Machine-learning estimates, not calculations

At the ML-estimated HSE06 level, nickel hopping via vacancies in C [Fd-3m] (diamond-cubic, on C's site, paired with a vacancy of C, charge +2) shows a migration barrier of 8.15 eV.
At the ML-predicted HSE06 level, the 0 state of interstitially diffusing Mn in SiC (3C) shows a migration barrier of 2.55 eV.
According to ML-HSE06, the first-neighbour pair formed by Na at a site normally held by B and Si on the B sublattice in cubic BN has an energy lowering upon pairing, Na_B(-1) + Si_B(+1) → Na_B–Si_B(0) of 1.07 eV.
According to surrogate HSE06, a nearest-neighbor pair of P on the Hf site and Ca in place of one Hf atom in monoclinic HfO2 (remark: shallow levels aren't counted) has a +1/-1 ionization level above the VBM of 1.23 eV.